Surrogate-model predictions

compound; functional; remark; work of separation W_sep [J/m²]
Fm-3m TiC(100) on Pnma PbCl2(100); ML-estimated r2SCAN+rVV10; this method failed a lab check: work of separation; 0.36